Within ML-r2SCAN meta-GGA, the (0001) facet of trigonal TlGaS in P31m is found to have a γ_surf of 0.15 J/m².